Estimated by a model fitted to DFT

| Crystal | Functional | Work of separation [J/m²] |
|---|---|---|
| ScRh₃(111) [Pm-3m] on a TiTe₂(0001) [P-3m1] substrate | ML-r²SCAN+rVV10 | 1.9 |
| I-42m Cu2CdSiTe4(110) on P-3m1 SrMg2N2(10-11) | ML-r²SCAN+rVV10 | 0.9 |
| Sn(110) [I4₁/amd] on a PtCoO₂(01-12) [R-3m] substrate | ML-r²SCAN+rVV10 | 1.7 |
| Ba₂ZrO₄(001) [I4/mmm] on an AlSb(100) [F-43m] substrate | ML-r²SCAN+rVV10 | 1.4 |